Rough figures, taken from calculations and perturbed at random

Formula & System & Method & Remark & Binding energy of the complex (energy cost of separating the pair) for $\mathrm{Al_{Si}}^{0}$ + $\mathrm{C_{Si}}^{+1}$ → ($\mathrm{Al_{Si}}$–$\mathrm{C_{Si}}$)$^{+1}$ [eV] \\
\hline
β-Si$_3$N$_4$ & $\mathrm{C_{Si}}$-$\mathrm{Al_{Si}}$ & approximate HSE06 & the host may rearrange around Al_Si–C_Si(+1) & 0.45 \\